Rough figures, taken from calculations and perturbed at random

approximate HSE06 gives Ar_{i} diffusion in zinc blende ZnS (q=0) (remark: The lowest form's or the saddle's largest moves, in the smaller cell and then in HSE06, add up to over 0.8 Å, so HSE06's value is less sure) a migration barrier (in all three dimensions) of 0.42 eV.
approximate HSE06 predicts that Sn on Ga's site next to interstitial O in InGaZnO4 (space group P2/m) (an ordered alloy) (remark: Sn_Ga–O_i(+1) is lower with its parts further apart) has a binding energy (positive if they attract) (Fermi level at the valence band's top) of -1.03 eV.
approximate r²SCAN gives vacancy-assisted diffusion of substitutional Re on Au sites in fcc Au a migration barrier (in all three dimensions) of 1.62 eV.
approximate HSE06 gives N_{O}–Zn_{Ga} in monoclinic Ga2O3 (remark: N_O–Zn_Ga(+6) is lower with its parts further apart; N_O–Zn_Ga(+6) may not be converged; the host may rearrange around N_O–Zn_Ga(+4)) a transition level above valence band (+6/+4) of 0.06 eV.
approximate HSE06 predicts that Si_{La}–v_{O} in A-La2O3 has a binding energy (positive if they attract) (between neutral defects) of 0.65 eV.
approximate HSE06 gives F_{O}–Mg_{Si} in alpha-quartz SiO2 a binding energy (positive if they attract) (F_O(+1) + Mg_Si(-2) → F_O–Mg_Si(-1)) of 4.48 eV.
approximate HSE06 predicts that Cl_{Se}–v_{Se} in 2H-WSe2 (space group P6_3/mmc) has a binding energy (positive if they attract) (between neutral defects) of 0.83 eV.
approximate HSE06 predicts that v_{N} in w-AlN has a transition level above valence band (-1/-2) of 5.28 eV.
approximate HSE06 gives La_{Hf}–Li_{i} in monoclinic HfO2 a binding energy (positive if they attract) (La_Hf(-1) + Li_i(+1) → La_Hf–Li_i(0)) of 0.8 eV.
approximate HSE06 predicts that Al on Zn's site next to a vacancy of Te in ZnTe (space group F-43m) (remark: Al_Zn–v_Te can rearrange into a lower defect) has a transition level above valence band (+3/+1) of 0.57 eV.
approximate HSE06 gives B_{Si}–Cr_{i} in c-Si a binding energy (positive if they attract) (between neutral defects) of 2.17 eV.
approximate HSE06 gives Mg_{Hf} in HfZrO4 (space group Pc) (an ordered alloy) (remark: the host may rearrange around Mg_Hf(+1); a lower state of Mg_Hf(+1) may be missing; the host may rearrange around Mg_Hf(0)) a transition level above valence band (+1/0) of 0.29 eV.
approximate HSE06 predicts that H_{i}–O_{i} in β-Si3N4 (remark: the host may rearrange around H_i–O_i(-1)) has a transition level above valence band (+1/-1) of 1.41 eV.
approximate HSE06 gives La_{Al}–H_{i} in α-Al2O3 (space group R-3c) a transition level above valence band (+1/-1) of 5.87 eV.
approximate HSE06 predicts that Cl_{O}–Sr_{Zr} in monoclinic ZrO2 has a binding energy (positive if they attract) (Fermi level at the conduction band's bottom) of 0.9 eV.
approximate HSE06 predicts that a pair made of Si-site vanadium and a missing Si atom in 4H-SiC (space group P6_3mc) (remark: vanadium_Si–v_Si can rearrange into a lower defect; v_Si can rearrange into a lower defect) has a binding energy (positive if they attract) (vanadium_Si(-1) + v_Si(-2) → vanadium_Si–v_Si(-3)) of 0.04 eV.